Estimated by a model fitted to DFT

Calculations on P63/mmc Ti3AlC2(0001) on Fm-3m LiCl(100) with ML-predicted r2SCAN+rVV10 (remark: this method failed a lab check: work of separation) yield a separation work of 0.78 J m-2.

With ML-predicted r2SCAN+rVV10, we obtain for Pm-3m TbMg(110) deposited on R-3m Sr3V2O8(01-12) (remark: this method failed a lab check: work of separation) a separation work of 1.37 J m-2.

With ML-predicted r2SCAN+rVV10, we obtain for R-3 Mo3Te4(10-11) deposited on I4/mcm Nb5Si3(100) a separation work of 1.91 J m-2.

With ML-predicted r2SCAN+rVV10, we obtain for Fd-3m MgSc2S4(110) on F-43m CdSe(110) a separation work of 0.65 J m-2.

Calculations on Pnma Sb2S3(100) deposited on F-43m GaN(110) with ML-predicted r2SCAN+rVV10 yield a separation work of 0.63 J m-2.

With ML-predicted r2SCAN+rVV10, we obtain for Pm-3m RuAl(110) deposited on P63/mmc La(0001) a separation work of 3.32 J m-2.

Calculations on P-31c Ti3O(10-11) deposited on Fm-3m LiCl(100) with ML-predicted r2SCAN+rVV10 (remark: this method failed a lab check: work of separation) yield a separation work of 0.7 J m-2.

With ML-predicted r2SCAN+rVV10, we obtain for P-1 Mg2V2O7(001) deposited on P21/c BaO2H2(001) a separation work of 1.22 J m-2.